Calculated results with some random noise added

crystal & symmetry & system & functional & binding energy (positive if they attract) (Fermi level at the host's own trapped hole's level) [eV] \\
\hline
o-HfO$_2$ & Pca2$_1$ & hydrogen interstitial next to the hydrogen interstitial & approximate HSE06 hybrid DFT & -0.14 \\